Machine-learning estimates

crystal; method; remark; electron barrier [eV]
Ta0.6Zn0.4O1.63N0.18 on single-layer MoTe2; ML-r2SCAN with hybrid band edges; "a learned potential made the glass; this method failed a lab check"; 1.02
Ga0.6Y0.4O1.29N0.14 on GaN; ML-r2SCAN with hybrid band edges; "a learned potential made the glass; this method failed a lab check"; 0.82
amorphous Hf0.9Si0.1O2 on 4H-SiC; ML-r2SCAN with hybrid band edges, after melting in r2SCAN; this method failed a lab check; 1.07
Zn0.6Dy0.4O0.73N0.31 on single-layer MoTe2; ML-r2SCAN with hybrid band edges; "a learned potential made the glass; this method failed a lab check; 4f levels left out"; 1.15
Y0.8In0.2O1.29N0.14 on 4H-SiC; ML-r2SCAN with hybrid band edges; "a learned potential made the glass; this method failed a lab check"; -0.78
Zr0.7Si0.3O2 on single-layer WS2; ML-r2SCAN with hybrid band edges; "a learned potential made the glass; this method failed a lab check"; 1.56
La0.6Al0.4O1.29N0.14 on Si; ML-r2SCAN with hybrid band edges; "a learned potential made the glass; this method failed a lab check"; 1.68
BaSiO3 on 4H-SiC; ML-r2SCAN with hybrid band edges; "a learned potential made the glass; this method failed a lab check"; 1.41